Estimated by a model fitted to DFT

| Crystal | Theory | Remark | W_sep [J/m2] |
|---|---|---|---|
| Pm-3n W (111)/I4_1/amd GdVO4 (100) stack | surrogate r2SCAN+rVV10 | this method failed a lab check: work of separation | 2.3 |
| Fm-3m K2SiF6 (110)/Pnma LaGaO3 (001) stack | surrogate r2SCAN+rVV10 | - | 0.5 |
| Fm-3m KI (110)/P6_3/mmc WSe2 (0001) stack | surrogate r2SCAN+rVV10 | - | 0.2 |
| Im-3m K (100)/R-3m MoB2 (10-14) stack | surrogate r2SCAN+rVV10 | - | 1.3 |